Estimates for ideal, clean interfaces

compound  functional  remark  work of separation [J/m²]
ZrB12(111)/MnTiO3(0001) interface  ML-predicted r2SCAN+rVV10  this method failed a lab check: work of separation  1.8